Approximate values from a learned model for materials that may not exist

## sodium iridium bromide (Na3IrBr8) (I4mm)
ML-r²SCAN+rVV10 results
reflectivity at 550 nm: 9.7 %

## Ca3Mg3Pd2 (P-62m)
ML-r2SCAN results
reflectivity at 550 nm: 71.5 %

## CaMg2Sn9 intermetallic (R-3m)
ML-r2SCAN results
reflectivity at 550 nm: 76.9 %

## Hf5Ti4 intermetallic (P6_3/mcm)
ML-r2SCAN results
reflectivity at 550 nm: 57.7 %

## YZr3V4In4 intermetallic (Pmmm)
ML-r2SCAN results
reflectivity at 550 nm: 52.3 %

## YCo4Os intermetallic (F-43m)
ML-r2SCAN results
reflectivity at 550 nm: 58.8 %

## AlZn2Si6Ni22Sn3 (P21/c)
ML-r2SCAN results
reflectivity at 550 nm: 55.3 %

## BaCdSn intermetallic (R32)
ML-r2SCAN results
reflectivity at 550 nm: 50.3 %

## platinum selenide (Pt3Se8) (R-3)
ML-r²SCAN+rVV10 results
reflectivity at 550 nm: 42.8 %

## Mn3RhPd2 (C2/m)
ML-r2SCAN results
reflectivity at 550 nm: 57.9 %

## strontium nickel phosphide (SrNi4P12) (Im-3)
ML-r2SCAN results
reflectivity at 550 nm: 46.1 %

## MoCuPt2 (Pmmm)
ML-r2SCAN results
reflectivity at 550 nm: 63.6 %

## magnesium palladium sulfide (MgPd3S4) (I4/mmm)
ML-r2SCAN results
reflectivity at 550 nm: 44.0 %

## lead rhodium phosphide (PbRh2P2) (I4/mmm)
ML-r2SCAN results
reflectivity at 550 nm: 49.6 %

## BiPt5 (P2/c)
ML-r2SCAN results
reflectivity at 550 nm: 64.7 %

## CaAgAu2 intermetallic (Pmmn)
ML-r2SCAN results
reflectivity at 550 nm: 76.7 %

## La4SnP2Se (C2/m)
ML-r²SCAN+rVV10 results
reflectivity at 550 nm: 30.5 %

## YAu6Ga2 (C2/m)
ML-r2SCAN results
reflectivity at 550 nm: 65.8 %

## Ti5Au2Al intermetallic (P-3m1)
ML-r2SCAN results
reflectivity at 550 nm: 55.5 %

## Ag9ZnGa2 (P4/mmm)
ML-r2SCAN results
reflectivity at 550 nm: 84.0 %

## La4Ga12Co3Au (I4/mmm)
ML-r2SCAN results
reflectivity at 550 nm: 55.2 %

## Sr4Mg3 intermetallic (R-3)
ML-r2SCAN results
reflectivity at 550 nm: 58.3 %

## Ca6CuSc intermetallic (I4/mmm)
ML-r2SCAN results
reflectivity at 550 nm: 67.3 %

## Ta2Rh (I4/mmm)
ML-r2SCAN results
reflectivity at 550 nm: 59.3 %